A fitted model's guesses:

At the ML-r2SCAN+rVV10 with HSE06 band edges level, a CuZn(110) coating on rutile-type GeO2(100) shows an Ec − EF at the interface of -0.16 eV.
At the ML-r2SCAN+rVV10 with HSE06 band edges level, Ir(001) on KCl(001) (rock salt structure) shows an Ec − EF at the interface of 3.19 eV.
According to ML-r2SCAN+rVV10 with HSE06 band edges, a Pd(111) coating on LaOCl(001) has an Ec − EF at the interface of 2.24 eV.
At the ML-r2SCAN+rVV10 with HSE06 band edges level, a CoAl(110) coating on SnO2(110) shows an Ec − EF at the interface of -0.31 eV.